Machine-learning estimates, not calculations

YCuS2(100) [Pnma] on CaWO4(101) [I4_1/a] by estimated r²SCAN+rVV10 -> work of separation 0.7 J/m²
Ti2InN(0001) [P6_3/mmc] on PdSi(101) [Pnma] by estimated r²SCAN+rVV10 -> work of separation 4.1 J/m²
V3B2(110) [P4/mbm] on Mo3Si(110) [Pm-3n] by estimated r²SCAN+rVV10 -> work of separation 5.4 J/m²
GaAs(100) [F-43m] on PdP2O6(010) [Pmna] by estimated r²SCAN+rVV10 -> work of separation 0.7 J/m²
Re(10-10) [P6_3/mmc] on BaPd(010) [Cmcm] by estimated r²SCAN+rVV10 -> work of separation 2.2 J/m²
CrSb(10-10) [P6_3/mmc] on Ta4AlC3(0001) [P6_3/mmc] by estimated r²SCAN+rVV10 -> work of separation 3.1 J/m²
Mo(100) [Im-3m] on TaRu(111) [P4/mmm] by estimated r²SCAN+rVV10 -> work of separation 5.1 J/m²
La4Ti3O12(01-12) [R-3] on InSe(0001) [R3m] by estimated r²SCAN+rVV10 -> work of separation 0.3 J/m²
TaRu(110) [P4/mmm] on Sr4P2O(101) [I4/mmm] by estimated r²SCAN+rVV10 (remark: this method failed a lab check: work of separation) -> work of separation 1.8 J/m²
Ba2TiO4(001) [P2_1/c] on AlGaN2(010) [Pmc2_1] [wurtzite (10-10)] by estimated r²SCAN+rVV10 -> work of separation 1.1 J/m²
TiC(100) [Fm-3m] on OsAs2(101) [Pnnm] by estimated r²SCAN+rVV10 (remark: this method failed a lab check: work of separation) -> work of separation 2.9 J/m²
TaP(001) [I4_1md] on Ti3Al(20-21) [P6_3/mmc] by estimated r²SCAN+rVV10 -> work of separation 4.6 J/m²
CaZrO3(010) [Pnma] on TbN(100) [Fm-3m] by estimated r²SCAN+rVV10 -> work of separation 1.7 J/m²
I4/mcm CoSn2(100) on P63/mmc LiO(0001) by estimated r²SCAN+rVV10 (remark: this method failed a lab check: work of separation) -> work of separation 0.8 J/m²
Yb3Si5(10-11) [P-62m] on SiTe2(10-10) [P-3m1] by estimated r²SCAN+rVV10 -> work of separation 1.7 J/m²
Pm-3m ScPt3(100) on Cmcm CrB(111) by estimated r²SCAN+rVV10 -> work of separation 4.1 J/m²
LaFeO3(110) [Pnma] on CaSnO3(0001) [R-3] by estimated r²SCAN+rVV10 -> work of separation 1.4 J/m²
TiW(100) [Fd-3m] [bcc (100)] on GaSb(100) [F-43m] by estimated r²SCAN+rVV10 (remark: this method failed a lab check: work of separation) -> work of separation 2.9 J/m²
Pb(111) on Sc2Si2O7(110) by estimated r²SCAN+rVV10 (remark: this method failed a lab check: a work of adhesion's change between two substrates) -> work of separation 0.4 J/m²
ZrC(100) [Fm-3m] on K2PtS2(001) [Immm] by estimated r²SCAN+rVV10 (remark: this method failed a lab check: work of separation) -> work of separation 0.4 J/m²
Ce(001) on BeO(11−20) by estimated r²SCAN+rVV10 (remark: this method failed a lab check: a work of adhesion's change between two substrates) -> work of separation 1.3 J/m²
Cmcm TiSi2(001) on P-6m2 WC(10-10) by estimated r²SCAN+rVV10 -> work of separation 3.9 J/m²
WC(10-10) [P-6m2] on Ag2O(110) [Pn-3m] by estimated r²SCAN+rVV10 (remark: this method failed a lab check: work of separation) -> work of separation 1.5 J/m²
LaCd(100) [Pm-3m] on Co(10-10) [P6_3/mmc] by estimated r²SCAN+rVV10 -> work of separation 3.6 J/m²
Er(0001) [P6_3/mmc] on RbLuS2(0001) [R-3m] by estimated r²SCAN+rVV10 (remark: this method failed a lab check: work of separation) -> work of separation 0.3 J/m²
F-43m InP(111)B on R-3m RbDyS2(0001) by estimated r²SCAN+rVV10 -> work of separation 0.5 J/m²
Pnma Pd3B(001) on Pm-3m ZrRh3(110) by estimated r²SCAN+rVV10 -> work of separation 4 J/m²
P63/mmc Mo2GaC(0001) on Fd-3m LiZn(100) by estimated r²SCAN+rVV10 -> work of separation 3.1 J/m²
P42/mnm TaO2(110) on Pm-3m Ti3AlN(110) by estimated r²SCAN+rVV10 -> work of separation 3.5 J/m²
CaTi2O4(001) [Cmcm] on GdVO4(110) [I4_1/amd] by estimated r²SCAN+rVV10 (remark: this method failed a lab check: work of separation) -> work of separation 1.5 J/m²
SiC(110) [F-43m] on LiI(100) [Fm-3m] by estimated r²SCAN+rVV10 -> work of separation 0.4 J/m²
Cr5B3(101) [I4/mcm] on Nb(110) [Im-3m] by estimated r²SCAN+rVV10 -> work of separation 5.5 J/m²